Surrogate-model predictions

At the estimated HSE06 level, Mn on Hf's site next to Ti on Hf's site in HfO2 (Pca21) shows a binding energy (positive if they attract) (between neutral defects) of 0.13 eV. At the surrogate HSE06 level, a nearest-neighbor pair of Ga replacing a Si atom and Fe substituting for C in 4H-SiC (P63mc) shows a binding energy (Fermi level at mid-gap) of 0.87 eV. According to estimated HSE06, Sc occupying one Hf site paired with Be at an interstitial site at nearest-neighbour distance in HfZrO4 (Pc) (an ordered alloy) has an energy lowering upon pairing, Sc_Hf(-1) + Be_i(-2) → Sc_Hf–Be_i(-3) of -0.05 eV. According to ML-predicted HSE06, the Se_O substitutional defect adjacent to one Be atom in place of a host In atom in bixbyite In2O3 has a neutral-state association energy of 1.53 eV. According to surrogate HSE06, Ga on the O site paired with Hf at a Zr site in baddeleyite (ZrO2) has an association energy for Ga_O(+5) + Hf_Zr(0) → Ga_O–Hf_Zr(+5) of 0.14 eV. At the ML-HSE06 level, a nearest-neighbor pair of a C interstitial and O substituting for Si in silicon shows an energy released by the reaction O_Si(0) + C_i(0) → O_Si–C_i(0) of 3.1 eV.